Estimates for ideal, clean interfaces

{"formula": "hexagonal Ta2AlC(0001)/hexagonal MgB2(0001) junction", "xc": "surrogate r2SCAN+rVV10", "work of separation (WoS) [J/m²]": 8.2}
{"formula": "trigonal PtTe2(0001)/cubic Co2MnSi(111) junction", "xc": "surrogate r2SCAN+rVV10", "work of separation (WoS) [J/m²]": 2.6}
{"formula": "Cmcm YGe3(001) on Fd-3m LaMg2(111)", "xc": "surrogate r2SCAN+rVV10", "work of separation (WoS) [J/m²]": 2.2}
{"formula": "trigonal HfTe2(0001)/hexagonal NiSb(10-11) junction", "xc": "surrogate r2SCAN+rVV10", "work of separation (WoS) [J/m²]": 0.9}
{"formula": "cubic TiCoSb(100)/monoclinic Al2O3(100) junction", "xc": "surrogate r2SCAN+rVV10", "work of separation (WoS) [J/m²]": 0.8}
{"formula": "Pnma TiB(001) on Fd-3m HfW2(110)", "xc": "surrogate r2SCAN+rVV10", "work of separation (WoS) [J/m²]": 5.1}
{"formula": "trigonal CaCd2Sb2(0001)/rhombohedral RbHoS2(10-14) junction", "xc": "surrogate r2SCAN+rVV10", "work of separation (WoS) [J/m²]": 0.7}
{"formula": "Fm-3m PtSn2(111) on I4/mmm Sm2O2Te(103)", "xc": "surrogate r2SCAN+rVV10", "remark": "this method failed a lab check: work of separation", "work of separation (WoS) [J/m²]": 0.7}
{"formula": "Fd-3m MgAl2O4(100) on Fm-3m NaBr(110)", "xc": "surrogate r2SCAN+rVV10", "work of separation (WoS) [J/m²]": 0.8}
{"formula": "Pmmn Ag3Sn(001) on I41/amd LuVO4(110)", "xc": "surrogate r2SCAN+rVV10", "remark": "this method failed a lab check: work of separation", "work of separation (WoS) [J/m²]": 0.5}
{"formula": "C2/m HgCdO2(11-1) on P213 RuGe(100)", "xc": "surrogate r2SCAN+rVV10", "work of separation (WoS) [J/m²]": 1.5}
{"formula": "tetragonal Sr3Ti2O7(001)/cubic CsF(100) junction", "xc": "surrogate r2SCAN+rVV10", "work of separation (WoS) [J/m²]": 0.3}